Learned estimates of DFT results for possibly hypothetical materials.

At the ML-r2SCAN+rVV10 level, the Sb$_{2}$Te$_{3}$ monolayer/HfTe$_{2}$ interface shows a unrelaxed work of separation of 0.2 J/m².
According to ML-r2SCAN+U, CdCu$_{4}$GeO$_{7}$ (space group C2/m) has an energy of formation of -1.1 eV per atom.
According to ML-r2SCANh, Na$_{3}$Mg$_{2}$OsO$_{6}$ (space group C2/m) has an energy of formation of -2.1 eV per atom.
According to ML-r2SCAN+rVV10, Pnma IrSi(101) on Fm-3m TaN(100) (remark: this method failed a lab check) has a work of separation of 2.8 J/m².
According to ML-r2SCAN, amorphous Ge35P14Te46Se5 (remark: a learned potential made the glass) has a static dielectric constant of 26.
At the ML-r2SCAN+rVV10 level, MoAuAsS (space group R3m) shows a bulk modulus of 112 GPa.
At the ML-r2SCAN+rVV10 level, bilayer GeF4 (remark: this method failed a lab check) shows a work of separation of 0.32 J/m².
At the ML-r2SCAN level, crystalline Zr on amorphous HfSiO4 (remark: a learned potential made the glass) shows a unrelaxed work of separation of 3.1 J/m².